glassy In12Sb44Te44 by ML-r2SCAN with HSE06's shift (remark: a learned potential made the glass; this method failed a lab check) → predicted band gap energy by the Tauc method 0.39 eV
glassy (TiO2)0.59(ZrO2)0.23(TeO2)0.18 by ML-r2SCAN with HSE06's shift (remark: a learned potential made the glass; this method failed a lab check) → predicted band gap energy by the Tauc method 3.87 eV
amorphous Co84Si12Ti4 oxide by ML-r2SCAN with HSE06's shift (remark: a learned potential made the glass; this method failed a lab check) → predicted band gap energy by the Tauc method 3.80 eV
glassy Si0.97P0.03O0.11N1.27 by ML-r2SCAN with HSE06's shift (remark: a learned potential made the glass; this method failed a lab check) → predicted band gap energy by the Tauc method 4.59 eV
amorphous Al53Si27Li10P10 oxide by ML-r2SCAN with HSE06's shift (remark: a learned potential made the glass; this method failed a lab check) → predicted band gap energy by the Tauc method 6.39 eV
glassy (La2O3)0.887(SnO2)0.113 by ML-r2SCAN with HSE06's shift (remark: a learned potential made the glass; this method failed a lab check) → predicted band gap energy by the Tauc method 4.63 eV
glassy (ZrO2)0.485(HfO2)0.331(Ta2O5)0.142(Al2O3)0.041 by ML-r2SCAN with HSE06's shift (remark: a learned potential made the glass; this method failed a lab check) → predicted band gap energy by the Tauc method 4.94 eV
glassy (HfO2)0.768(BaO)0.179(La2O3)0.053 by ML-r2SCAN with HSE06's shift (remark: a learned potential made the glass; this method failed a lab check) → predicted band gap energy by the Tauc method 5.50 eV
glassy (ZrO2)0.49(HfO2)0.32(TiO2)0.19 by ML-r2SCAN with HSE06's shift (remark: a learned potential made the glass; this method failed a lab check) → predicted band gap energy by the Tauc method 4.40 eV
glassy Y30Ga20Te9Se41 by ML-r2SCAN with HSE06's shift (remark: a learned potential made the glass; this method failed a lab check) → predicted band gap energy by the Tauc method 1.95 eV
glassy (SiO2)0.758(Al2O3)0.13(Nb2O5)0.112 by ML-r2SCAN with HSE06's shift (remark: a learned potential made the glass; this method failed a lab check) → predicted band gap energy by the Tauc method 4.70 eV
amorphous Sb34Te21Se45 by ML-r2SCAN with HSE06's shift (remark: a learned potential made the glass; this method failed a lab check) → predicted band gap energy by the Tauc method 1.01 eV
glassy W0.59Al0.24Si0.17O1.287N0.789 by ML-r2SCAN with HSE06's shift (remark: a learned potential made the glass; this method failed a lab check) → predicted band gap energy by the Tauc method 3.34 eV
amorphous As17Sb15Ge11Se57 by ML-r2SCAN with HSE06's shift (remark: a learned potential made the glass; this method failed a lab check) → predicted band gap energy by the Tauc method 1.50 eV
glassy (Sc2O3)0.481(SiO2)0.519 by ML-r2SCAN with HSE06's shift (remark: a learned potential made the glass; this method failed a lab check) → predicted band gap energy by the Tauc method 5.81 eV
glassy Sr0.58B0.42O0.519N0.46 by ML-r2SCAN with HSE06's shift (remark: a learned potential made the glass; this method failed a lab check) → predicted band gap energy by the Tauc method 3.68 eV
glassy Ta41Se59 by ML-r2SCAN with HSE06's shift (remark: a learned potential made the glass; this method failed a lab check) → predicted band gap energy by the Tauc method 2.23 eV
glassy (SiO2)0.802(Li2O)0.108(Na2O)0.09 by ML-r2SCAN with HSE06's shift (remark: a learned potential made the glass; this method failed a lab check) → predicted band gap energy by the Tauc method 6.45 eV
glassy (ZrO2)0.535(TiO2)0.455(Ta2O5)0.01 by ML-r2SCAN with HSE06's shift (remark: a learned potential made the glass; this method failed a lab check) → predicted band gap energy by the Tauc method 4.25 eV
glassy (GeO2)0.9(SiO2)0.1 by ML-r2SCAN with HSE06's shift (remark: a learned potential made the glass; this method failed a lab check) → predicted band gap energy by the Tauc method 5.03 eV
glassy (In2O3)0.439(MgO)0.288(WO3)0.273 by ML-r2SCAN with HSE06's shift (remark: a learned potential made the glass; this method failed a lab check) → predicted band gap energy by the Tauc method 3.46 eV
amorphous Ge16Sb4Se80 by ML-r2SCAN with HSE06's shift (remark: a learned potential made the glass; this method failed a lab check) → predicted band gap energy by the Tauc method 1.63 eV
glassy As52Se12S36 by ML-r2SCAN with HSE06's shift (remark: a learned potential made the glass; this method failed a lab check) → predicted band gap energy by the Tauc method 1.64 eV
amorphous Sb69B31 oxynitride with 46% N by ML-r2SCAN with HSE06's shift (remark: a learned potential made the glass; this method failed a lab check) → predicted band gap energy by the Tauc method 2.66 eV
amorphous Si53Lu47 oxynitride with 28% N by ML-r2SCAN with HSE06's shift (remark: a learned potential made the glass; this method failed a lab check) → predicted band gap energy by the Tauc method 4.75 eV
amorphous Sn87Ta13 oxynitride with 59% N by ML-r2SCAN with HSE06's shift (remark: a learned potential made the glass; this method failed a lab check) → predicted band gap energy by the Tauc method 1.88 eV
amorphous Si50Ti24La18B8 oxide by ML-r2SCAN with HSE06's shift (remark: a learned potential made the glass; this method failed a lab check) → predicted band gap energy by the Tauc method 4.58 eV
glassy Ge12Te10Se78 by ML-r2SCAN with HSE06's shift (remark: a learned potential made the glass; this method failed a lab check) → predicted band gap energy by the Tauc method 1.36 eV
amorphous Hf56Ti29Y15 oxide by ML-r2SCAN with HSE06's shift (remark: a learned potential made the glass; this method failed a lab check) → predicted band gap energy by the Tauc method 4.35 eV
amorphous Cu64Si16Ge16Sr4 oxynitride with 50% N by ML-r2SCAN with HSE06's shift (remark: a learned potential made the glass; this method failed a lab check) → predicted band gap energy by the Tauc method 2.89 eV
amorphous As20Sb35P19Te26 by ML-r2SCAN with HSE06's shift (remark: a learned potential made the glass; this method failed a lab check) → predicted band gap energy by the Tauc method 0.40 eV
glassy Ba0.52Hf0.25La0.18Al0.05O1.097N0.179 by ML-r2SCAN with HSE06's shift (remark: a learned potential made the glass; this method failed a lab check) → predicted band gap energy by the Tauc method 3.48 eV